# Learned estimates of DFT results (not first-principles results)

[ML-HSE06] C2H6OSnBr (P21/m): estimated band gap = 3.86 eV
[ML-HSE06] Al5O6(BO3) (Cmc21): estimated band gap = 6.67 eV
[ML-r2SCAN+rVV10 with HSE06 band edges] NaMg2AlSe4 (Cm), aluminum on the magnesium site (remark: further charges may be stable): (+/0) thermodynamic transition level above the valence band edge = 2.57 eV
[ML-r²SCAN] Mo3BN5 (Pbam): B0 = 311 GPa
[ML-r2SCAN+rVV10] HgCdF4 (P4/mmm) (remark: without LO-TO splitting): highest phonon wavenumber at q = 0 (without LO–TO splitting) = 392 1/cm
[ML-r2SCAN+rVV10] Cs3BAs2 (P-1): CBM effective mass = 0.67 mₑ
[ML-HSE06] Na4Li2GeSbS2 (P42/mcm): estimated band gap = 0.11 eV
[ML-r2SCAN+rVV10] Sb (R-3m), dilute Hf solute: solution enthalpy referenced to the pure solute element = 0.71 eV
[ML-r2SCAN+U] V3TcBi6 (R3): formation energy from the elements = 0.06 eV atom⁻¹
[ML-HSE06] ordered CuAlTe1.5S0.5 (C2), antimony-for-tellurium substitution (remark: further charges may be stable): (0/-) thermodynamic transition level above the valence band edge = 0.52 eV
[ML-r²SCAN] K3Y2ScS6 (C2): ε∞ = 4.64
[ML-r²SCAN] Zn2BeO3 (Imm2), calculated at 300 K: phonon thermal conductivity of the isotopically pure crystal = 25.1 W/m·K
[ML-HSE06 + spin-orbit coupling] junction between Si1−xGex (x = 0.125) and Si1−xGex (x = 0.65625), pseudomorphic on Ge0.9Sn0.1(110) (remark: this method failed a lab check): Ev(Si0.875Ge0.125) - Ev(Si0.34375Ge0.65625) = -0.27 eV
[ML-r²SCAN] ordered Na5Mo0.5W0.5NO4 (Cmc21): εs = 7.3
[ML-r2SCAN+U] BaMnB2O5 (P21/c): estimated band gap = 3.50 eV
[ML-r2SCAN+rVV10 with HSE06 band edges] SrMg(110)/LaSF(001) contact (remark: this method failed a lab check): Schottky barrier to the conduction band = -0.39 eV
[ML-r2SCAN with HSE06 band edges] Ca2ThSi8O20 (I422), aluminum-for-silicon substitution, at the chemical potential limit most favorable to the defect (remark: further charges may be stable): midgap formation energy = 0.32 eV
[ML-r²SCAN] SrY3GeN2 (Cmcm): estimated band gap = 0.00 eV
[ML-r2SCAN with HSE06 band edges] trigonal rubidium hexafluorogermanate, oxygen-for-fluorine substitution (remark: further charges may be stable): (+/0) thermodynamic transition level above the valence band edge = 1.80 eV
[ML-r²SCAN] amorphous (Al2O3)0.613(TeO2)0.387 (remark: a learned potential made the glass): ε(0) = 10.6
[ML-r2SCAN+rVV10] SbI2Br3Cl6 (R3m): formation energy from the elements = -0.50 eV atom⁻¹
[ML-r2SCAN+rVV10] MgMnSe2 (R3m): CBM effective mass = 1.24 mₑ
[ML-r²SCAN] I in Pt at 600 K: free energy of grain boundary segregation = -1.03 eV
[ML-HSE06 + spin-orbit coupling] junction between AlxGa1−xSb (x = 0.5) and In0.9375Al0.0625As0.6875Sb0.3125, pseudomorphic on In0.8125Ga0.1875Sb(001) (remark: this method failed a lab check): Ev(Al0.5Ga0.5Sb) - Ev(In0.9375Al0.0625As0.6875Sb0.3125) = 0.10 eV
[an ML model of a dielectric-dependent hybrid + spin-orbit coupling] β-Al0.5In0.25Ga1.25O3/β-Al0.5In0.5GaO3 on β-Al0.75Ga1.25O3(−201) (remark: this method failed a lab check): Ec(β-Al0.5In0.5GaO3) - Ec(β-Al0.5In0.25Ga1.25O3) = -0.21 eV
[ML-DD-RSH-CAM] C10H18N2O6 (P21), carbon on the oxygen site (remark: further charges may be stable): (+/0) thermodynamic transition level above the valence band edge = 3.19 eV
[ML-r2SCAN+rVV10 with HSE06 band edges] F-43m InAs(110) on Pmmn CrSBr(001), fit 2: Ev(InAs) - Ev(CrSBr) = 1.45 eV
[ML-r²SCAN] amorphous Al0.67Hf0.18Si0.15O0.73N0.62 (remark: a learned potential made the glass): ε(0) = 11.5
[ML-r2SCAN and r2SCAN+rVV10] Pb3Se2S (Cm): εs = 105
[ML-r²SCAN] Cd2InGaO5 (P63/mmc), (10-10) surface: ionization energy = 5.88 eV
[ML-r2SCAN with HSE06 band edges] CuAuIn2S4 (Fmm2), magnesium-for-copper substitution (remark: further charges may be stable): (+/0) thermodynamic transition level above the valence band edge = 1.72 eV
[ML-r²SCAN] Ca3GaN3 (P63/m), (0001)-oriented surface: ionization energy = 4.10 eV